# Neural-network predictions for real and hypothetical materials (not simulated directly)

crystal & symmetry & system & theory & ionization potential (IP) [eV] \\
\hline
Tl$_2$Li$_2$GeS$_4$ & C222 & (001)-oriented surface & ML-r2SCAN+rVV10 & 5.26 \\
Mg2GeO4 & Cmmm & (201) surface & ML-DFT (r2SCAN) & 6.41 \\
technetium aluminum silicide (TcAlSi) & I4mm & (103)-oriented surface & ML-r2SCAN+rVV10 & 4.55 \\
VLuGeO$_5$ & Pbam & (201)-oriented surface & ML-DFT (r2SCAN) & 4.40 \\
lanthanum chromium oxide (LaCr$_2$O$_6$) & P2$_1$/c & (010)-oriented surface & ML-DFT (r2SCAN) & 5.53 \\
Li3Mn8O16 & Pm & (10-2) surface & ML-r2SCAN+U & 5.54 \\
AlZnNOF$_6$ & Imma & (211)-oriented surface & ML-r2SCAN+rVV10 & 7.90 \\
arsenic trisulfide (As$_2$S$_3$) & R-3m & (0001)-oriented surface & ML-r2SCAN+rVV10 & 5.89 \\
strontium tin telluride (Sr$_2$SnTe$_3$) & Immm & (010)-oriented surface & ML-r2SCAN+rVV10 & 4.46 \\
LaBr$_2$Cl & P2$_1$/m & (210)-oriented surface & ML-r2SCAN+rVV10 & 7.39 \\
GeS$_3$ & Pnma & (001)-oriented surface & ML-r2SCAN+rVV10 & 6.24 \\
La2Te3 & Immm & (010) surface & ML-r2SCAN+rVV10 & 5.20 \\
SrBaCdP2 & P21/m & (101) surface & ML-DFT (r2SCAN) & 3.06 \\
nickel titanate (NiTiO$_3$) & R3c & (11-20)-oriented surface & ML-DFT (r2SCAN) & 6.39 \\
magnesium cadmium fluoride (MgCdF$_4$) & I-42d & (213)-oriented surface & ML-r2SCAN+rVV10 & 8.77 \\
lithium chromium oxide (LiCrO$_2$) & P2/m & (11-2)-oriented surface & ML-DFT (r2SCAN) & 4.03 \\